Estimates, from a fitted model

For each compound: ML-estimated lattice thermal conductivity κ_L [W/(m K)]; ML-estimated volume per atom [Å³]; ML-estimated Debye temperature θ_D [K]; ML-estimated formation enthalpy [eV/atom]
Al2Ba5Sb6: 0.79 36.6 190 -1.00
AlZnCe (P6_3/mmc, hexagonal): 5.1 22.6 283 -0.46
Im-3 La0.91Fe4Sb7.182P4.788: 2.8 18.87 401 -0.35
ordered Mg0.5Cd0.5CuS2: 4.3 20.3 280 -0.74
CuIn0.8Al0.2Te2: 3.6 29.0 199 -0.36
Ti0.9Hf0.1Al2: 12 16.09 589 -0.43
Ta0.81RuP0.92As0.08: 7.3 14.05 351 -0.77
Ni3Ti9Gd: 5.9 16.77 329 -0.22